crystal  symmetry  functional  remark  result
MnYBr5  C2/c  ML-r²SCAN+U and HSE06  -  electronic permittivity 3.43
CaCd2F6  Amm2  ML-r²SCAN+U  without LO-TO splitting  highest zone-center phonon 428 cm-1